Machine-learning estimates, not calculations

We ran surrogate HSE06 on a complex of a Ga_B substitution and an extra, interstitial Be atom in bulk hexagonal BN and found that its binding energy for Ga_B(0) + Be_i(0) → Ga_B–Be_i(0) is 2 eV.